| Formula | Space group | Method | Remark | Result |
|---|---|---|---|---|
| FeMn3TeO3F7 | Cm | ML-r²SCAN+U and HSE06 | - | linear birefringence 0.22 |
| BaLaGa3O7 (barium lanthanum gallium oxide) | Cmm2 | ML-HSE06 | - | estimated min. direct gap 5.1 eV |
| LaMn2GeSn | I4mm | ML-r2SCAN | - | elastic constant C11 134 GPa |
| Zr9H16C16N2Cl2O14 | P-1 | ML-r²SCAN + SOC | - | spin splitting of the valence band 0.0 meV |
| Ca2NiZnB2 (calcium nickel zinc boride) | P-4m2 | ML-r²SCAN+rVV10 | - | optical absorption per unit volume of a small spherical particle in water between 700 and 1350 nm 8.0 μm²/μm³ |
| WCrGa intermetallic | Imma | ML-r2SCAN | - | smallest intraband plasma frequency 1.5 eV |
| La6BeCo2O13 (lanthanum beryllium cobalt oxide) | R-3m | ML-r²SCAN shifted to the HSE06 gap | - | refractive index at 589 nm 2.2 |
| CaPd3Ga2 intermetallic | P6_3/mmc | ML-r2SCAN | - | ε_2 at 5 eV excluding the intraband (Drude) term 5.5 |
| Sr2KAs2O8 | C2/c | ML-r2SCAN | - | elastic constant C13 38 GPa |
| FeGeO3F | Amm2 | ML-r²SCAN+U | - | density of states effective mass of holes 5 m_0 |
| TiNi4Ir intermetallic | C2/m | ML-r2SCAN | - | cell volume per atom 12 Å³ per atom |
| C3O3N2 | Cm | ML-r2SCAN | - | largest squared electromechanical coupling factor for thickness-shear vibration 4 % |
| Tl2GeAs2S6 | P-3 | ML-r²SCAN+rVV10 | - | Young's modulus (Y) 40 GPa |
| Si(001) covered by ScPd3, with Te segregation | - | ML-r²SCAN with HSE06 band edges | this method failed a lab check | Schottky barrier to the valence band 0.7 eV |
| ScMnNi13Ir6 intermetallic | Immm | ML-r2SCAN | - | ε_2 at 0.75 eV excluding the intraband (Drude) term 88 |
| Sc2Co3Ir3B4 | Cmcm | ML-r2SCAN | - | SOC-corrected cohesive energy 6.1 eV atom⁻¹ |